Machine-learning estimates, not calculations

We ran ML-predicted HSE06 hybrid DFT on Ta hopping between interstitial positions in SrTiO₃ (strontium titanate) (space group I4/mcm) (tetragonal, triply positive) and found that its migration barrier is 2.18 eV.

We ran surrogate HSE06 hybrid DFT on diffusion of the Bi_Si-V_Si complex in SiC (silicon carbide) (space group F4̄3m) (3C, doubly negative) and found that its migration barrier is 3.9 eV.

When Si hopping between interstitial positions in AlN (aluminum nitride) (space group P6₃mc) (wurtzite, doubly positive) is calculated with ML-r2SCAN meta-GGA, the migration barrier is 1.37 eV.

We ran estimated r2SCAN meta-GGA on Ga migration by the interstitial mechanism in AlAs (space group F-43m) (zinc-blende, charge 0) and found that its migration barrier is 1.29 eV.

We ran surrogate r2SCAN meta-GGA on diffusion of the Sn_Zr-V_Zr complex in ZrN (zirconium nitride) (space group Fm3̄m) (rock-salt) and found that its migration barrier is 3.64 eV.

When diffusion of the S_Si-V_Si complex in NiSi (nickel monosilicide) (space group Pnma) (orthorhombic) is calculated with ML-estimated r2SCAN meta-GGA, the migration barrier is 1.47 eV.

When Cr migration by the interstitial mechanism in ZrO2 (space group P21/c) (monoclinic, charge +2) is calculated with estimated HSE06 hybrid DFT, the migration barrier is 2.58 eV.

When Te migration by the vacancy mechanism in HfSiO4 (space group I41/amd) (zircon-type, on O's site, paired with a vacancy of O, charge 0) is calculated with ML-r2SCAN meta-GGA, the migration barrier is 4.23 eV.

We ran estimated HSE06 hybrid DFT on Mo hopping between interstitial positions in Al₂O₃ (alumina) (space group C2/m) (θ-phase, net charge +6) and found that its migration barrier is 2.66 eV.

We ran surrogate r2SCAN meta-GGA on Mg migration by the interstitial mechanism in Si3N4 (space group P63/m) (β-phase, charge 0) and found that its migration barrier is 0.32 eV.

We ran surrogate r2SCAN meta-GGA on N hopping between interstitial positions in GaP (gallium phosphide) (space group F4̄3m) (zinc-blende, singly negative) and found that its migration barrier is 1.5 eV.

We ran estimated r2SCAN meta-GGA on Cu migration by the interstitial mechanism in Sc2O3 (space group Ia-3) (bixbyite, charge +1) and found that its migration barrier is 0.78 eV.

We ran surrogate r2SCAN meta-GGA on C hopping between interstitial positions in ZnSe (zinc selenide) (space group F4̄3m) (zinc-blende, doubly negative) and found that its migration barrier is 1.01 eV.

We ran surrogate r2SCAN meta-GGA on Cr migration by the interstitial mechanism in CdTe (space group F-43m) (zinc-blende, charge +1) and found that its migration barrier is 0.46 eV.

When Ta hopping between interstitial positions in Cu₂O (cuprous oxide) (space group Pn3̄m) (cuprite, net charge +5) is calculated with estimated r2SCAN meta-GGA, the migration barrier is 1.36 eV.

When Ti migration by the interstitial mechanism in SnO2 (space group P42/mnm) (rutile, charge +2) is calculated with ML-r2SCAN meta-GGA, the migration barrier is 1.21 eV.

When Hf hopping between interstitial positions in Ga₂O₃ (gallium oxide) (space group C2/m) (β-phase, doubly positive) is calculated with ML-estimated r2SCAN meta-GGA, the migration barrier is 1.42 eV.

When Ta hopping between interstitial positions in In₂O₃ (indium oxide) (space group Ia3̄) (bixbyite, triply positive) is calculated with estimated r2SCAN meta-GGA, the migration barrier is 1.89 eV.

When Mn migration by the interstitial mechanism in ZnTe (space group F-43m) (zinc-blende, charge +3) is calculated with ML-predicted HSE06 hybrid DFT, the migration barrier is 0.84 eV.

We ran surrogate r2SCAN meta-GGA on diffusion of the Zr_B-V_B complex in BAs (boron arsenide) (space group F4̄3m) (zinc-blende, doubly negative) and found that its migration barrier is 3.78 eV.

When Ar hopping between interstitial positions in GaSb (gallium antimonide) (space group F4̄3m) (zinc-blende, net charge 0) is calculated with surrogate r2SCAN meta-GGA, the migration barrier is 0.93 eV.

We ran estimated r2SCAN meta-GGA on Pt hopping between interstitial positions in YOF (yttrium oxyfluoride) (space group R3̄m) (rhombohedral, singly positive) and found that its migration barrier is 1.62 eV.

When Cr hopping between interstitial positions in Y₃Al₅O₁₂ (YAG) (space group Ia3̄d) (garnet, triply positive) is calculated with ML-HSE06 hybrid DFT, the migration barrier is 1.2 eV.

We ran ML-estimated r2SCAN meta-GGA on Ar hopping between interstitial positions in LiTaO₃ (lithium tantalate) (space group R3c) (rhombohedral, net charge 0) and found that its migration barrier is 0.94 eV.

When Ni migration by the interstitial mechanism in Ge (space group Fd-3m) (diamond-cubic, charge +2) is calculated with surrogate r2SCAN meta-GGA, the migration barrier is 0.38 eV.

When Se hopping between interstitial positions in LaAlO₃ (lanthanum aluminate) (space group R3̄c) (rhombohedral, net charge +4) is calculated with ML-predicted r2SCAN meta-GGA, the migration barrier is 2.16 eV.

We ran estimated r2SCAN meta-GGA on vanadium hopping between interstitial positions in BeO (beryllium oxide) (space group P6₃mc) (wurtzite, net charge +5) and found that its migration barrier is 2.53 eV.

We ran ML-predicted r2SCAN meta-GGA on B hopping between interstitial positions in InGaAs₂ (space group P4̄m2) (ordered zinc-blende, triply positive) and found that its migration barrier is 1.15 eV.

When Ag hopping between interstitial positions in HfO₂ (hafnium oxide) (space group Pca2₁) (polar orthorhombic, doubly positive) is calculated with ML-estimated HSE06 hybrid DFT, the migration barrier is 1.76 eV.

When vanadium migration by the vacancy mechanism in Ir (space group Fm-3m) (fcc, on Ir's site, paired with a vacancy of Ir) is calculated with surrogate r2SCAN meta-GGA, the migration barrier is 2.32 eV.

We ran ML-estimated r2SCAN meta-GGA on Cr hopping between interstitial positions in SnO (tin monoxide) (space group P4/nmm) (tetragonal, triply positive) and found that its migration barrier is 0.99 eV.

When B hopping between interstitial positions in Y₂O₃ (yttrium oxide) (space group Ia3̄) (bixbyite, triply positive) is calculated with ML-estimated HSE06 hybrid DFT, the migration barrier is 1.8 eV.